These calculated values have been blurred a little, so none is exact

| crystal | space group | system | method | remark | result |
|---|---|---|---|---|---|
| HfZrO4 | Pc | Ga_Hf substitution next to Mg at a Hf site, an ordered alloy | approximate HSE06 | the host may rearrange around Ga_Hf–Mg_Hf(0); the host may rearrange around Mg_Hf(0) | energy lowering upon pairing, Ga_Hf(0) + Mg_Hf(0) → Ga_Hf–Mg_Hf(0) 0.89 eV |
| o-HfO2 | Pca21 | Si_Hf substitutional defect and Si occupying one Hf site side by side | approximate HSE06 | the host may rearrange around Si_Hf–Si_Hf(+2) | pair binding energy (Si_Hf(+1) + Si_Hf(+1) → Si_Hf–Si_Hf(+2)) 0.73 eV |